Estimated by a model fitted to DFT

| Formula | Symmetry | System | Theory | Result |
|---|---|---|---|---|
| SiGe | F-43m | Ru on interstitial sites in charge state +1, ordered zinc-blende | ML-estimated r2SCAN | activation energy for migration 0.85 eV |
| CdTe | - | Ta atom at an interstitial site carrying total charge +3, zinc-blende | ML-estimated r2SCAN | hopping barrier for long-range diffusion 1.24 eV |
| monoclinic HfO2 | - | +3 state of In interstitial | surrogate r2SCAN | rate-limiting migration barrier 2.36 eV |
| ZnS | F-43m | vacancy-assisted N on S sites (with V_S) carrying total charge -1, zinc-blende | surrogate HSE06 | hopping barrier for long-range diffusion 2.8 eV |
| C | Fd-3m | Nb substituting C and migrating via a C vacancy with charge -2, diamond-cubic | ML-predicted r2SCAN | energy barrier for diffusion (excluding formation) 8.27 eV |
| SnO2 | P42/mnm | migration of interstitial cobalt, rutile, charge +1 | surrogate r2SCAN | rate-limiting migration barrier 0.62 eV |
| TiO2 | I41/amd | Ti-site Zn with an adjacent Ti vacancy with charge -6, anatase | estimated r2SCAN | rate-limiting migration barrier 2.03 eV |
| Si2N2O | Cmc21 | Te migration by the vacancy mechanism, orthorhombic, on N's site, paired with a vacancy of N, charge -2 | estimated r2SCAN | migration barrier 4.73 eV |